Surrogate-model predictions

Formula & Functional & Remark & Result \\
\hline
Im-3m Cs(111) on F-43m InP(111)B & ML-estimated r2SCAN+rVV10 & this method failed a lab check: work of separation & work of separation per unit area 1.5 J/m² \\
Cmcm TiSi2(010) on Pnma TaVO5(100) & ML-estimated r2SCAN+rVV10 & this method failed a lab check: work of separation & work of separation per unit area 1.1 J/m² \\
α-Ti$_{3}$SiC$_{2}$(0001) on a L12 VRh$_{3}$(110) substrate & ML-estimated r2SCAN+rVV10 & - & work of separation per unit area 5.4 J/m² \\
cubic ZnTe(100) on a cubic AlP(100) substrate & ML-estimated r2SCAN+rVV10 & - & work of separation per unit area 1 J/m² \\
cubic NdSe(100) on a trigonal Ac$_{2}$O$_{3}$(0001) substrate & ML-estimated r2SCAN+rVV10 & this method failed a lab check: work of separation & work of separation per unit area 1 J/m² \\
hexagonal NbAu$_{2}$(10$\bar{1}$1) on a hexagonal K$_{3}$Bi(10$\bar{1}$0) substrate & ML-estimated r2SCAN+rVV10 & this method failed a lab check: work of separation & work of separation per unit area 1.1 J/m² \\
P6/mmm HfB2(0001) on Pnma YScO3(110) & ML-estimated r2SCAN+rVV10 & this method failed a lab check: work of separation & work of separation per unit area 2.4 J/m² \\
P-421c Pd4Se(100) on Fm-3m Ir(100) & ML-estimated r2SCAN+rVV10 & - & work of separation per unit area 4.6 J/m² \\
inverse perovskite Ti$_{3}$InN(111) on a tetragonal V$_{3}$B$_{2}$(110) substrate & ML-estimated r2SCAN+rVV10 & - & work of separation per unit area 4.9 J/m² \\
P6/mmm YCu5(0001) on P63mc CdSe(0001)B & ML-estimated r2SCAN+rVV10 & this method failed a lab check: work of separation & work of separation per unit area 2 J/m² \\
cubic PbTiO$_{3}$(100) on a tetragonal CaHCl(001) substrate & ML-estimated r2SCAN+rVV10 & - & work of separation per unit area 0.6 J/m² \\
rutile IrO2(110)/cubic Cs2PtCl6(100) junction & ML-estimated r2SCAN+rVV10 & this method failed a lab check: work of separation & work of separation per unit area 0.3 J/m² \\
Pnma NaMgF3(010) on P-4m2 Si3Ge(110) [diamond structure (100)] & ML-estimated r2SCAN+rVV10 & - & work of separation per unit area 0.7 J/m² \\
cubic Ir(111) on an orthorhombic Nb$_{3}$B$_{4}$(001) substrate & ML-estimated r2SCAN+rVV10 & - & work of separation per unit area 5.5 J/m² \\
orthorhombic V$_{3}$B$_{4}$(001) on a cubic Cu$_{3}$NbS$_{4}$(110) substrate & ML-estimated r2SCAN+rVV10 & this method failed a lab check: work of separation & work of separation per unit area 1.8 J/m² \\
tetragonal Ta$_{5}$Si$_{3}$(101) on a tetragonal KAgO(110) substrate & ML-estimated r2SCAN+rVV10 & this method failed a lab check: work of separation & work of separation per unit area 2.1 J/m² \\
hexagonal close-packed Os(10$\bar{1}$1) on a hexagonal Dy(10$\bar{1}$1) substrate & ML-estimated r2SCAN+rVV10 & - & work of separation per unit area 4.3 J/m² \\
Pm-3m ScPt(110) on Imma MgB7(010) & ML-estimated r2SCAN+rVV10 & this method failed a lab check: work of separation & work of separation per unit area 2.8 J/m² \\
rhombohedral Pt$_{3}$Te$_{4}$(0001) on a trigonal SrMg$_{2}$As$_{2}$(0001) substrate & ML-estimated r2SCAN+rVV10 & this method failed a lab check: work of separation & work of separation per unit area 0.5 J/m² \\
I4/mcm Cr5B3(101) on Fm-3m Cu(100) & ML-estimated r2SCAN+rVV10 & - & work of separation per unit area 4 J/m² \\
hexagonal Ru(10$\bar{1}$0) on a hexagonal Pt$_{2}$Si$_{3}$(0001) substrate & ML-estimated r2SCAN+rVV10 & - & work of separation per unit area 4.2 J/m² \\
Pm-3m Ti3AlC(111) on I4/mmm VNi3(112) & ML-estimated r2SCAN+rVV10 & - & work of separation per unit area 4.9 J/m² \\
P3121 Te(10-10) on Fm-3m MgO(100) & ML-estimated r2SCAN+rVV10 & - & work of separation per unit area 0.4 J/m² \\
monoclinic Ga$_{2}$Se$_{3}$(010) on an orthorhombic La$_{3}$TaO$_{7}$(001) substrate & ML-estimated r2SCAN+rVV10 & - & work of separation per unit area 1.2 J/m² \\
tetragonal TaRu(111) on a hexagonal ZrNi$_{3}$(10$\bar{1}$0) substrate & ML-estimated r2SCAN+rVV10 & - & work of separation per unit area 4.6 J/m² \\
Ba(110)/PtCoO$_{2}$(01$\bar{1}$2) & ML-estimated r2SCAN+rVV10 & this method has passed no lab check, and failed one on pairs that react & interface separation energy 2.3 J/m² \\
NiAs-type RhTe(10$\bar{1}$0) on a tetragonal AlInAs$_{2}$(001) [zincblende (100)] substrate & ML-estimated r2SCAN+rVV10 & this method failed a lab check: work of separation & work of separation per unit area 0.8 J/m² \\
cubic ZrC(100) on a cubic Cs$_{2}$PbCl$_{6}$(100) substrate & ML-estimated r2SCAN+rVV10 & this method failed a lab check: work of separation & work of separation per unit area 0.3 J/m² \\
body-centered cubic Mo(111) on a fcc Cu(110) substrate & ML-estimated r2SCAN+rVV10 & - & work of separation per unit area 3.8 J/m² \\
tetragonal ThOS(001) on an orthorhombic In$_{4}$Se$_{3}$(010) substrate & ML-estimated r2SCAN+rVV10 & - & work of separation per unit area 0.4 J/m² \\
P63/mmc LiO(11-20) on F-43m BP(110) & ML-estimated r2SCAN+rVV10 & - & work of separation per unit area 1.6 J/m² \\
hexagonal Sr(0001) on a body-centered cubic Mo(100) substrate & ML-estimated r2SCAN+rVV10 & - & work of separation per unit area 1.7 J/m² \\